Estimates, from a fitted model

# ML-estimated band gap energy [electronvolts]; ML-estimated volume modulus [GPa]; ML-estimated highest zone-centre phonon frequency [cm⁻¹]
NdDy3Cl12: 5.87 37.0 285
TlLu0.05In0.95Te2.04: 0.73 20.4 182
CaV2CoS7: 0.96 35.2 465
Li4MgSi2Se6: 3.10 39.3 469
ZnCo2Te4: 0.20 70 241
AlAs2: 1.08 63 365
Ga2PbI8: 2.61 11.7 216
Pnma Sr2GeS4: 3.05 39.7 415